| Crystal | Symmetry | System | Theory | Remark | Transition level above valence band (+1/0) [eV] |
|---|---|---|---|---|---|
| InSbSe3 | Pnma | Sn on In's site | ML-r2SCAN+rVV10 with HSE06 band edges | further charges may be stable | 1.1 |
| Ba2CaIn2P4 | C2/m | In on Ca's site | ML-hybrid DFT (HSE06) | further charges may be stable | 1.0 |